Predictions of a model fitted to DFT for materials that may not exist (not calculations):

When Zn₁₁MgY in C2/m, monoclinic is calculated with ML-DFT (r2SCAN), the average linear thermal expansion coefficient at room temperature is 19.0 ppm/°C.
We ran ML-r2SCAN, quasi-harmonic to first order on Al₄Zr₄W in I4/mmm, tetragonal and found that its r2SCAN-calculated average linear thermal expansivity at room temperature is 8.0 ppm/°C.
When TaRuSi in Pnma is calculated with ML-DFT (r2SCAN), the average linear thermal expansion coefficient at room temperature is 6.4 ppm/°C.
When Na3Sr3Bi2P in P-62m is calculated with ML-r2SCAN+rVV10, quasi-harmonic to first order, the r2SCAN-calculated average linear thermal expansivity at room temperature is 19.3 ppm/°C.
We ran ML-DFT (r2SCAN) on ZnSrS₂ in Pnma, orthorhombic and found that its average linear thermal expansion coefficient at room temperature is 15.9 ppm/°C.
When Ni₄YCaSi₄ in Cmmm, orthorhombic is calculated with ML-r2SCAN, quasi-harmonic to first order, the r2SCAN-calculated average linear thermal expansivity at room temperature is 10.6 ppm/°C.
We ran ML-r2SCAN, quasi-harmonic to first order on PdIr₁₅Ge₁₆ in R3, rhombohedral and found that its r2SCAN-calculated average linear thermal expansivity at room temperature is 7.1 ppm/°C.
When Nb4B in P42/mnm is calculated with ML-DFT (r2SCAN), the average linear thermal expansion coefficient at room temperature is 5.7 ppm/°C.
When PtLa₄O₈ in C2/m, monoclinic is calculated with ML-r2SCAN, quasi-harmonic to first order, the r2SCAN-calculated average linear thermal expansivity at room temperature is 7.0 ppm/°C.
We ran ML-r2SCAN, quasi-harmonic to first order on GaIr₅Sb₂ in Pmm2, orthorhombic and found that its r2SCAN-calculated average linear thermal expansivity at room temperature is 8.5 ppm/°C.
We ran ML-r2SCAN, quasi-harmonic to first order on TaFe2CoSi4 in P3m1 and found that its r2SCAN-calculated average linear thermal expansivity at room temperature is 7.9 ppm/°C.
When ZrCaRbCsTe₅ in P1, triclinic is calculated with ML-r2SCAN, quasi-harmonic to first order, the r2SCAN-calculated average linear thermal expansivity at room temperature is 23.6 ppm/°C.